Estimates from a network trained on simulations for known or invented materials (not simulated directly)

When crystalline NbScC2 on amorphous HfO2 with 7 O/nm² between them is calculated with ML-DFT (r2SCAN) (remark: a learned potential made the glass), the unrelaxed work of adhesion is 3.10 J m⁻².